HfAsZrMg [P-31m] by ML-r2SCAN -> reflectance (dip in reflectance) 41.6 %
HfZn5 [Cmmm] by ML-r2SCAN -> reflectance (dip in reflectance) 49.3 %
Ti6ZnC [R-3] by ML-r2SCAN -> reflectance (dip in reflectance) 48.5 %
La2LuCd4Ge3 [P-4m2] by ML-r2SCAN -> reflectance (dip in reflectance) 48.9 %
Sr4ZnIn6FeSn8 [P-4m2] by ML-r2SCAN -> reflectance (dip in reflectance) 55.8 %
Ba7Sb3O2 [Cmmm] by ML-r2SCAN -> reflectance (dip in reflectance) 25.9 %
SrAgIn2Mg [I-4m2] by ML-r2SCAN -> reflectance (dip in reflectance) 47.0 %
Rh2HfZn [I4/mmm] by ML-r2SCAN -> reflectance (dip in reflectance) 39.1 %